Surrogate-model predictions

estimated r²SCAN+rVV10 run on R-3c PrAlO3(11-20) on P-4m2 InGaSb2(100) [zincblende (110)] finished: work of separation = 0.82 J/m²
estimated r²SCAN+rVV10 run on film of ScAl3(100) on Mo2B(001) finished: work of separation = 4.59 J/m²
estimated r²SCAN+rVV10 run on film of Pd2B(101) on Fe2O3(0001) (remark: this method failed a lab check: work of separation) finished: work of separation = 1.41 J/m²
estimated r²SCAN+rVV10 run on Pm-3m TmAu(111) on P63/mmc WSe2(0001) (remark: this method failed a lab check: work of separation) finished: work of separation = 1.1 J/m²
estimated r²SCAN+rVV10 run on film of ScTe(10-10) on PdTe2(0001) finished: work of separation = 0.67 J/m²
estimated r²SCAN+rVV10 run on Sn(100)/Zr-ended orthorhombic perovskite-structured SrZrO3(010) interface (remark: this method failed a lab check: a work of adhesion's change between two substrates) finished: work of separation = 0.69 J/m²
estimated r²SCAN+rVV10 run on film of Pt(100) on TiSi2(001) [Cmcm] finished: work of separation = 5.29 J/m²
estimated r²SCAN+rVV10 run on Bi(0001) on CdF2(111) (fluorite structure) (remark: this method failed a lab check: a work of adhesion's change between two substrates) finished: work of separation = 0.41 J/m²
estimated r²SCAN+rVV10 run on C2/m Ni3Sn4(001) on P-43m Cu3TaTe4(100) (remark: this method failed a lab check: work of separation) finished: work of separation = 0.93 J/m²
estimated r²SCAN+rVV10 run on film of BeAl2O4(101) on Sr2Sn(100) finished: work of separation = 1.62 J/m²
estimated r²SCAN+rVV10 run on film of Ti2AlN(0001) on ScPd3(110) finished: work of separation = 4.53 J/m²
estimated r²SCAN+rVV10 run on film of body-centered cubic W(100) on RbNdS2(10-11) (remark: this method failed a lab check: work of separation) finished: work of separation = 1.11 J/m²
estimated r²SCAN+rVV10 run on film of SrMg2Sb2(0001) on BaCu2Se2(101) finished: work of separation = 0.79 J/m²
estimated r²SCAN+rVV10 run on film of YAg(110) on Cu2GeS3(010) (remark: this method failed a lab check: work of separation) finished: work of separation = 2.45 J/m²
estimated r²SCAN+rVV10 run on Im-3m Cr(110) on Pnnm PtGe2(110) finished: work of separation = 2.87 J/m²
estimated r²SCAN+rVV10 run on Pnnm OsP2(101) on Fm-3m AgBr(100) finished: work of separation = 0.97 J/m²